Estimates, from a fitted model

Quick answer: RbMgH3 has a room-temperature ML-estimated band gap of 4.42 electron-volts.
Quick answer: CsLaHgTe3 has a room-temperature ML-estimated shear wave velocity of 1.34 km/s.
Cu1.93Zn0.735Cd0.245Si1.03Se4 datasheet
ML-estimated band gap (typ.): 2.01 electron volts
Quick answer: Al1.7Co0.3 has a room-temperature ML-estimated Debye temperature of 600 kelvins.